Neural-network predictions (not first-principles results).

Compound & Symmetry & System & Method & Remark & Result \\
\hline
Hf₂ZrC₂OF & R3m, No. 160 & - & ML-DFT (r2SCAN) & - & formation energy per atom -2.14 eV per atom \\
MgSi3 on amorphous HfO2 & - & - & ML-DFT (r2SCAN) & a learned potential made the glass; this method failed a lab check & EWF 3.39 eV \\
Li₂Ca₁₁Si₄S₁₄ & P-3m1, No. 164 & T = 300 K & ML-DFT (r2SCAN) & - & lattice thermal conductivity without isotope scattering 4.2 W/m·K \\
BaPdSeSb & Cmcm, No. 63 & - & ML-r2SCAN+rVV10 & - & K_0 61 GPa \\
Ti₃Cu₃Al₂ & Pmmn, No. 59 & - & ML-DFT (r2SCAN) & - & shear modulus 65 GPa \\
Cu contact to Ge(110) & - & - & ML-r2SCAN with HSE06 band edges & this method failed a lab check & electron Schottky barrier 0.52 eV \\
In₀.₁₈₇₅Ga₀.₈₁₂₅P–AlAs₀.₂₅Sb₀.₇₅ heterointerface grown on In₀.₅Al₀.₅As(001) & - & - & ML-HSE06 + SOC & this method failed a lab check & VBO (In₀.₁₈₇₅Ga₀.₈₁₂₅P − AlAs₀.₂₅Sb₀.₇₅) -0.37 eV \\
amorphous germanium-antimony-selenium (46 at.% Ge, 34 at.% Sb and 20 at.% Se) & - & - & ML-r2SCAN+rVV10 & a learned potential made the glass & elastic modulus 42.2 GPa \\
In₈Ga₄Sb₉As₃ & C2/c, No. 15 & - & ML-r2SCAN+rVV10 & - & orientation-averaged linear expansion coefficient α(300 K) 6.1 ppm/K \\
NaFe₃Al₆Si₆O₂₁(AuO₃)₃F & R3m, No. 160 & Fᵢ diffusion, ion charge: -1, path: the easiest & ML-r2SCAN+U on a learned potential's paths & - & migration energy ΔE_m 1.57 eV \\
Y(0001) on TaN-terminated Ta₂N(−12−11) & - & - & ML-r2SCAN+rVV10 & this method failed a lab check & work of separation W_sep 3.17 J m⁻² \\
BaIr₃Sn₂ & C2/m, No. 12 & - & ML-DFT (r2SCAN) & - & estimated energy gap 0.00 eV \\